The following values are all machine-learning estimates of the named functional's results, rather than calculations or measurements. Some random noise has been added.

Estimated HSE06 puts the interstitial detachment energy (cost of moving the added interstitial far from the cluster, all species neutral) for an interstitial Au atom bound to a vacant site bordered by three N in substitutional positions in silicon at 3.5 eV.
We report the estimated r2SCAN segregation energy per atom (most stable interface position minus a position inside the semiconductor) for interstitial Li at the interface that Si(111) forms with NbGe2 (remark: an idealized interface) as -1.1 eV.
The estimated r2SCAN value of the relaxed separation work (lower of the values for leaving the impurity on the film or on the substrate) for a layer of Re(0001) on a substrate of YVO4(100) (zircon structure) with 4.5e14 atoms/cm² of B sandwiched between them (remark: not checked against measurements) is 1.08 J/m2.
Method: estimated HSE06; property: binding energy (drop in energy from two distant neutral defects to one neutral pair); structure: a complex of substitutional Ti and Sn substituting for Ge at nearest-neighbour separation in germanium; value: 0.23 eV.
The estimated r2SCAN data give the interface segregation energy (referenced to the dopant inside the semiconductor, negative if the best interface site attracts it) for interstitial Co where Sb (arsenic type) meets Ge(110) (remark: an idealized interface) as about -1.38 eV.
Note on Sb(0001) deposited over 3.6 atoms of O per square nanometre on C54-type TiSi2(001) (remark: this method has passed no lab check, and failed one on pairs that react): interfacial work of separation with estimated r2SCAN+rVV10 is about 0.7 J/m².
The interstitial binding energy (relative to the existing neutral cluster and a distant neutral interstitial, positive if bound) for the vanadium interstitial attached to a cluster of two P substituted next to a vacancy in Si, according to estimated HSE06, is 3.2 eV.
The predicted work of separation for RuO2(110) (rutile structure) covered first with 7.7e14 Mn atoms per square centimetre and then with Cu(111) (remark: this method has passed no lab check, and failed one on pairs that react), using estimated r2SCAN+rVV10, is 2.5 J/m².
For the relaxed work of adhesion of the Sn(100)/HfSi2(111) (C49 structure) stack with an amount of Al equivalent to 0.67 ML between the layers (remark: this method has passed no lab check, and failed one on pairs that react), estimated r2SCAN+rVV10 yields 1.4 J/m2.
The estimated HSE06 data give the binding energy (neutral pair relative to its separate neutral parts, positive if bound) for Li at an interstitial site and the Al_Si substitutional defect side by side in SiGe, ordered as zinc blende (the real alloy is random) as about 1.7 eV.
Within the estimated HSE06 approximation, the binding energy for the La-on-Zn substitution as a nearest neighbour of Si occupying one Se site in ZnSe (F-43m) (remark: all defects neutral) takes the value 1.6 eV.
The estimated r2SCAN number for the relaxed work of adhesion of a film of Mo(110) on TaN-ended Ta2N(10-11) (ε-Fe2N structure) with H at an areal density of 11.3 nm^-2 at the interface (remark: not checked against measurements) is 2.1 J/m2.
Estimated r2SCAN interfacial segregation energy for an interstitial H atom in the interfacial region of Mg (hcp)/Si(111) (remark: an idealized interface): -1.2 eV.
The entry for an interstitial Pd atom added to a monovacancy with three P substituted in its first shell in silicon (remark: all defects neutral) records the estimated HSE06 stepwise interstitial binding energy as about 3.4 eV.
The value we adopt for the estimated r2SCAN best-site segregation energy of the Ti2Cu3 (relaxed from COD 1525232)/Si(001) interface with an interstitial Mo atom (remark: an idealized interface) is -2.3 eV.
Based on estimated HSE06, the defect-defect binding energy for one Pt atom in place of a host La atom directly beside the F-on-O substitution in La2O3 (remark: all defects neutral) is estimated at 1.4 eV.
